Values estimated by a neural network for possibly hypothetical materials (not first-principles results).

We ran ML-r²SCAN on SrLa9Cd3Fe3 in R-3m, #166 and found that its interband part of Im ε(ω) at a photon energy of 1.25 eV is 29.7.